Estimated by a model fitted to DFT

Task: estimate the surrogate r2SCAN+rVV10 result for trigonal PbSb2O6(10-12) grown on cubic SrO(100).
Answer: separation work 1.13 J m-2

Q: What does surrogate r2SCAN+rVV10 give for the LaB6(111)–Cu3Au(111) interface (remark: this method has passed no lab check, and failed one on pairs that react)?
A: The ideal work of separation (W_sep) is 1.72 J m-2.

Task: estimate the surrogate r2SCAN+rVV10 result for orthorhombic YGe(010) grown on orthorhombic TiGe2(010).
Answer: separation work 2.14 J m-2

Q: What does surrogate r2SCAN+rVV10 give for rhombohedral PdCoO2(0001) grown on cubic VIr3(111)?
A: The separation work is 5.71 J m-2.

Task: estimate the surrogate r2SCAN+rVV10 result for cubic Pt(110) grown on rhombohedral InGaZnO4(11-20) (remark: this method failed a lab check: work of separation).
Answer: separation work 2.08 J m-2

Task: estimate the surrogate r2SCAN+rVV10 result for tetragonal TiAl(101) grown on cubic LiGa(111).
Answer: separation work 1.77 J m-2

Q: What does surrogate r2SCAN+rVV10 give for orthorhombic CaTi2O4(001) grown on tetragonal NiSi3P4(102) (remark: this method failed a lab check: work of separation)?
A: The separation work is 1.58 J m-2.

Q: What does surrogate r2SCAN+rVV10 give for cubic TbHg(100) grown on orthorhombic CaTiO3(010) (remark: this method failed a lab check: work of separation)?
A: The separation work is 2.8 J m-2.

Q: What does surrogate r2SCAN+rVV10 give for tetragonal Gd2BiO2(001) grown on tetragonal Ti5Se4(100)?
A: The separation work is 1.47 J m-2.

Q: What does surrogate r2SCAN+rVV10 give for Fm-3m ScS(100) on Im-3 IrAs3(100) (remark: this method failed a lab check: work of separation)?
A: The separation work is 1.51 J m-2.

Q: What does surrogate r2SCAN+rVV10 give for cubic Co2FeAl(110) grown on cubic Ir2P(100)?
A: The separation work is 5.28 J m-2.

Task: estimate the surrogate r2SCAN+rVV10 result for orthorhombic NiB(010) grown on orthorhombic PtGe2(110).
Answer: separation work 1.76 J m-2

Task: estimate the surrogate r2SCAN+rVV10 result for tetragonal K2PtCl4(111) grown on rhombohedral RbHoSe2(10-11).
Answer: separation work 0.57 J m-2

Task: estimate the surrogate r2SCAN+rVV10 result for cubic ZrOS(100) grown on cubic SiGe(110).
Answer: separation work 1.67 J m-2

Task: estimate the surrogate r2SCAN+rVV10 result for trigonal Sb2Te(0001) grown on cubic InAs(111)A (remark: this method failed a lab check: work of separation).
Answer: separation work 0.41 J m-2

Task: estimate the surrogate r2SCAN+rVV10 result for cubic SrHg(110) grown on orthorhombic CaZrO3(100) (remark: this method failed a lab check: work of separation).
Answer: separation work 1.22 J m-2